{"compound": "rhombohedral B7AsP6", "space_group": "R3m, no. 160", "method": "ML-r²SCAN+rVV10", "orientation-averaged linear expansion coefficient α(300 K) [10⁻⁶/K]": 3.4}
{"compound": "tetragonal ScSi2PtN", "space_group": "I4/mcm, no. 140", "method": "ML-r²SCAN, quasi-harmonic to first order", "mean linear thermal expansion coefficient at 300 K from r2SCAN [10⁻⁶/K]": 8.7}
{"compound": "SrAl3", "space_group": "P63/mmc", "method": "ML-r²SCAN, quasi-harmonic to first order", "mean linear thermal expansion coefficient at 300 K from r2SCAN [10⁻⁶/K]": 15.8}
{"compound": "Cd2Ni4SnSb", "space_group": "P4/mmm", "method": "ML-r²SCAN, quasi-harmonic to first order", "mean linear thermal expansion coefficient at 300 K from r2SCAN [10⁻⁶/K]": 18.6}
{"compound": "tetragonal LaZnGa3", "space_group": "I-4m2, no. 119", "method": "ML-r²SCAN, quasi-harmonic to first order", "mean linear thermal expansion coefficient at 300 K from r2SCAN [10⁻⁶/K]": 15.7}
{"compound": "orthorhombic Y2Ti2Mn15Ru3C3", "space_group": "Immm, no. 71", "method": "ML-r²SCAN, quasi-harmonic to first order", "mean linear thermal expansion coefficient at 300 K from r2SCAN [10⁻⁶/K]": 9.6}
{"compound": "Fe2Pt3", "space_group": "C2/m", "method": "ML-r²SCAN, quasi-harmonic to first order", "mean linear thermal expansion coefficient at 300 K from r2SCAN [10⁻⁶/K]": 10.9}
{"compound": "orthorhombic TiGe", "space_group": "Pnma, no. 62", "method": "ML-r2SCAN", "orientation-averaged linear expansion coefficient α(300 K) [10⁻⁶/K]": 10.0}
{"compound": "orthorhombic Hf3AlRh", "space_group": "Cmcm, no. 63", "method": "ML-r2SCAN", "orientation-averaged linear expansion coefficient α(300 K) [10⁻⁶/K]": 8.1}
{"compound": "orthorhombic RaRuO4", "space_group": "Pnma, no. 62", "method": "ML-r²SCAN, quasi-harmonic to first order", "mean linear thermal expansion coefficient at 300 K from r2SCAN [10⁻⁶/K]": 14.0}
{"compound": "Tl7As5", "space_group": "Cm", "method": "ML-r²SCAN+rVV10, quasi-harmonic to first order", "mean linear thermal expansion coefficient at 300 K from r2SCAN [10⁻⁶/K]": 17.0}
{"compound": "monoclinic Sc5TiAg15Pd3Ru6", "space_group": "P21/m, no. 11", "method": "ML-r²SCAN, quasi-harmonic to first order", "mean linear thermal expansion coefficient at 300 K from r2SCAN [10⁻⁶/K]": 13.7}
{"compound": "rhombohedral Sc4TiS8", "space_group": "R-3m, no. 166", "method": "ML-r²SCAN+rVV10, quasi-harmonic to first order", "mean linear thermal expansion coefficient at 300 K from r2SCAN [10⁻⁶/K]": 16.0}
{"compound": "cubic NaRu4Sn12", "space_group": "Im-3, no. 204", "method": "ML-r2SCAN", "orientation-averaged linear expansion coefficient α(300 K) [10⁻⁶/K]": 10.3}
{"compound": "orthorhombic La2ScZn", "space_group": "Imm2, no. 44", "method": "ML-r²SCAN, quasi-harmonic to first order", "mean linear thermal expansion coefficient at 300 K from r2SCAN [10⁻⁶/K]": 12.3}
{"compound": "monoclinic Ti6Ge", "space_group": "P21/m, no. 11", "method": "ML-r2SCAN", "orientation-averaged linear expansion coefficient α(300 K) [10⁻⁶/K]": 8.9}